Surrogate-model predictions (not calculations):

| Crystal | Symmetry | Theory | Remark | Result |
|---|---|---|---|---|
| (0001) TiAgSn surface | P6_3/mmc | ML-RPBE | - | energy of hydrogen adsorption with the revised Perdew–Burke–Ernzerhof (RPBE) functional -0.01 eV |
| amorphous Si90Sc10 oxynitride with 18% N | - | ML-HSE | a learned potential made the glass | predicted bandgap energy with band tails included 4.66 eV |